Neural-network predictions for possibly hypothetical materials (not first-principles results).

amorphous SiO2/HfO2 with a mixed-oxide dipole layer (75% Dy, 25% Rb)
functional: ML-r²SCAN
remark: a learned potential made the glass; this method failed a lab check; the HfO2 is largely crystalline
gate threshold voltage shift: -0.798 V

amorphous SiO2/HfO2 with an oxide layer of 50% B and 50% Ca
functional: ML-r²SCAN
remark: a learned potential made the glass; this method failed a lab check; the HfO2 is largely crystalline
gate threshold voltage shift: -0.605 V